A fitted model's guesses for real and hypothetical materials (not first-principles results).

Task: estimate the ML-HSE result for C18H12O14Y2 [#2].
Answer: predicted electronic band gap 4.39 eV

Task: estimate the ML-HSE result for MnTaVO6 [#163].
Answer: predicted electronic band gap 2.12 eV

Task: estimate the ML-HSE result for Ca2NdSbO6 [#14] (remark: 4f levels left out).
Answer: predicted electronic band gap 5.54 eV

Q: What does ML-HSE give for LaLuGa2Te6 [P21/m]?
A: The predicted electronic band gap is 1.01 eV.

Task: estimate the ML-HSE result for Rb2Y2HfNpSc2S11 [#12].
Answer: predicted electronic band gap 2.66 eV

Q: What does ML-HSE give for Sm3Er [#194] (remark: 4f levels left out)?
A: The predicted electronic band gap is 0.00 eV.

Q: What does ML-HSE give for PaCuC2 [#129]?
A: The predicted electronic band gap is 0.00 eV.

Q: What does ML-HSE give for C15Li15NO3W [P-1]?
A: The predicted electronic band gap is 1.59 eV.

Task: estimate the ML-HSE result for NaAlSiO4 [P63].
Answer: predicted electronic band gap 6.43 eV

Task: estimate the ML-HSE result for S15H17F2NO2 [#4].
Answer: predicted electronic band gap 3.98 eV

Task: estimate the ML-HSE result for RbCdP [#194].
Answer: predicted electronic band gap 0.94 eV

Q: What does ML-HSE give for Rb7Ag5O6 [#38]?
A: The predicted electronic band gap is 2.73 eV.

Q: What does ML-HSE give for rock salt terbium antimonide (remark: 4f levels left out)?
A: The predicted electronic band gap is 0.00 eV.

Task: estimate the ML-GW (G0W0@r²SCAN) result for KZn5As3Se5 [#15].
Answer: predicted electronic band gap 2.03 eV

Task: estimate the ML-GW (G0W0@HSE06) result for Li2BiAsS4 [#4].
Answer: predicted electronic band gap 2.43 eV

Q: What does ML-GW (G0W0@r²SCAN) give for Ac6UO12 [#1]?
A: The predicted electronic band gap is 4.25 eV.